Machine-learning estimates, not calculations

{"formula": "2H-tungsten disulfide", "sg": "P63/mmc, hexagonal", "case": "As-for-S substitution paired with the vanadium interstitial", "xc": "ML-estimated hybrid DFT (HSE06)", "binding energy (positive if they attract) (As_S(-1) + vanadium_i(+1) → As_S–vanadium_i(0)) [eV]": 0.83}
{"formula": "cuprite copper(I) oxide", "sg": "Pn-3m, cubic", "case": "interstitial P (P(i)) diffusion, q=+3", "xc": "surrogate DFT (r2SCAN)", "migration barrier [eV]": 1.03}
{"formula": "HZO (HfZrO4)", "sg": "Pc, monoclinic", "case": "N–Ti complex (NO–TiZr), ordered alloy structure", "xc": "ML-predicted hybrid DFT (HSE06)", "remark": "shallow levels aren't counted", "transition level above valence band (+5/+3) [eV]": 1.21}
{"formula": "2H-aluminum nitride", "case": "B–La complex (BAl–LaAl)", "xc": "ML-hybrid DFT (HSE06)", "remark": "shallow levels aren't counted", "transition level above valence band (+1/0) [eV]": 0.93}
{"formula": "HfO2", "sg": "Pca21", "case": "Be on Hf's site next to La on Hf's site", "xc": "surrogate hybrid DFT (HSE06)", "binding energy (positive if they attract) (Be_Hf(-2) + La_Hf(-1) → Be_Hf–La_Hf(-3)) [eV]": 0.25}
{"formula": "AlAs", "sg": "F-43m", "case": "vanadium migration by the interstitial mechanism, zinc-blende, charge +2", "xc": "ML-predicted hybrid DFT (HSE06)", "migration barrier [eV]": 1.71}
{"formula": "cubic boron arsenide", "case": "Fe–vacancy complex (FeB–VAs)", "xc": "surrogate hybrid DFT (HSE06)", "binding energy (positive if they attract) (Fe_B(+1) + v_As(0) → Fe_B–v_As(+1)) [eV]": 2.15}
{"formula": "ceria (cerium dioxide)", "case": "Zn–vacancy complex (ZnCe–VO)", "xc": "surrogate hybrid DFT (HSE06)", "binding energy (positive if they attract) (Zn_Ce(0) + v_O(+2) → Zn_Ce–v_O(+2)) [eV]": 1.02}